# A fitted model's guesses for known or invented materials

Crystal & Symmetry & Functional & Universal anisotropy index \\
\hline
Be4Cd12Co3Ru4Sb9 & Fmm2 & ML-r2SCAN meta-GGA & 0.26 \\
NaS4SiSr4 & P-42m & ML-r2SCAN meta-GGA & 0.4 \\
InO6PtSr2 & P21/c & ML-r2SCAN meta-GGA & 0.16 \\
Fe2Hf3Ta & P4/mmm & ML-r2SCAN meta-GGA & 0.26 \\
B2Ru3Sc & P6/mmm & ML-r2SCAN meta-GGA & 0.22 \\
thallium(I) tetrafluoroborate & P3121 & ML-r2SCAN meta-GGA & 1.0 \\
EuHgSe4Sn & Ama2 & ML-r2SCAN+rVV10 & 0.4 \\
GaHg2Cd & P4/mmm & ML-r2SCAN meta-GGA & 5 \\
GeNi2Zn2 & P-3m1 & ML-r2SCAN meta-GGA & 0.4 \\
N6SrZr5 & C2/m & ML-r2SCAN meta-GGA & 0.09 \\
CaIn4LaPt2 & Amm2 & ML-r2SCAN meta-GGA & 1.1 \\
PdC3H6S3Br & P-1 & ML-r2SCAN+rVV10 & 3 \\
SrRh2Ga2 & P4/nmm & ML-r2SCAN meta-GGA & 0.16 \\
C18H17FN2O & P-1 & ML-r2SCAN meta-GGA & 4 \\
Bi2MgPd4 & P42/mnm & ML-r2SCAN meta-GGA & 1.1 \\
La4MgAlSb6Ir8 & I-4m2 & ML-r2SCAN meta-GGA & 0.16 \\